Learned estimates of DFT results for materials that may not exist.

formula & symmetry & functional & second-order elastic constant C$_{13}$ [GPa] \\
\hline
SrLaAgSi3 & Fmmm & ML-DFT-r2SCAN & 42 \\
PrEuCuTe$_3$ & Pnma & ML-DFT-r2SCAN & 31 \\
BaZnPbSb & I4/mmm & ML-r2SCAN+rVV10 & 22 \\
Sc$_3$CF$_3$ & R-3 & ML-r2SCAN+rVV10 & 35 \\
La$_2$PdPt$_6$B & R-3m & ML-DFT-r2SCAN & 118 \\
Zr8Zn6CoNi & P1 & ML-DFT-r2SCAN & 82 \\
ScAuGe & P6$_3$mc & ML-DFT-r2SCAN & 69 \\
Ca$_2$PtGa$_6$ & P-3m1 & ML-DFT-r2SCAN & 60 \\
SnTa$_4$Rh$_5$ & P4/mmm & ML-DFT-r2SCAN & 182 \\
Zn6In3Sn3Te6As7 & P3 & ML-r2SCAN+rVV10 and r2SCAN & 29 \\
Ba$_5$Al$_4$ZnNi & P6$_3$ & ML-DFT-r2SCAN & 16 \\
Sr2TaN3 & Cmc21 & ML-DFT-r2SCAN & 67 \\
Sr$_2$NaF$_6$ & P-1 & ML-DFT-r2SCAN & 41 \\
Al$_2$Ni$_3$Si & P6$_3$/mmc & ML-DFT-r2SCAN & 100 \\
BeNiRhO$_4$ & Fmmm & ML-r2SCAN+U & 145 \\
Y$_3$Sc$_2$Ir$_3$Au & P-62m & ML-DFT-r2SCAN & 96 \\
La$_4$SnC$_2$S & P-6m2 & ML-DFT-r2SCAN & 42 \\
Cu$_2$HgSiSeS$_3$ & Cm & ML-r2SCAN+rVV10 & 64 \\
LaAuOTe & Cmme & ML-DFT-r2SCAN & 46 \\
SPtAl$_2$Si & I4mm & ML-DFT-r2SCAN & 86 \\
Au$_2$PdF$_2$ & I4/mmm & ML-DFT-r2SCAN & 70 \\
PtGeSb & P2$_1$/c & ML-DFT-r2SCAN & 74 \\
Ni$_5$Ru$_4$S & P4/mmm & ML-DFT-r2SCAN & 162 \\
Ti$_2$Ge$_3$Si & C222$_1$ & ML-DFT-r2SCAN & 56 \\